Estimates, from a fitted model

For each compound: ML-estimated melting point T_m [K]; ML-estimated volume per atom [Å³ per atom]; ML-estimated highest phonon frequency [cm-1]; ML-estimated bulk modulus B [GPa]
Ba2Sn | 1337 43.5 114 21.6
LuNiW2 | 1938 16.84 259 187
OMn2 | 1634 11.64 476 117
hexagonal LiSi2 (No. 191) | 1097 16.59 470 61
cubic LaTl3Br6 (No. 225) | 755 34.6 144 18.5
Rb3PrF6 | 1267 21.4 409 30.9
Nd26Ru8Ag9 | 983 26.6 167 54
MgSnAs | 941 24.3 253 47.0
Ge8H6S2 | 511 18.92 1841 17.2
MgZrI6 | 839 37.6 256 12.9
Ba3Al2P4 | 1704 27.8 419 46.0
NiBi2 | 821 23.3 179 54
CsPd | 802 35.5 221 18.9
NaHg9Se6Br7 | 730 29.0 249 22.4
CaCo2(SiO4)2 | 1636 11.90 1010 94
Cs10Hg3Cl16 | 718 35.8 254 12.6
IBr3 | 340 35.4 242 8.6
Sr3Sc2 | 1003 41.4 165 20.9
Al3GaCl12 (P3112) | 363 28.6 524 9.3
ordered Mg0.25Zn0.75SiAs2 | 1294 21.9 421 73
IrNiSn | 1463 15.04 248 197
SrZnGeS4 | 1311 23.6 438 41.8
caesium pertechnetate | 816 20.6 936 16.9
silver monohydride | 696 11.25 1050 55
Dy26Fe8Sn9 | 1418 25.4 193 63
LiZn13 | 800 15.12 265 71
SrTe5 | 840 34.6 151 25.9
Li2CdSiSe4 | 1121 23.6 461 42.8
TeSi | 1026 26.9 359 31.6
LaHS2 | 1208 20.7 1558 49.7
Ge0.06Ru0.94Br3 | 602 27.4 292 16.1
Rb3TbF6 | 1274 21.0 432 31.6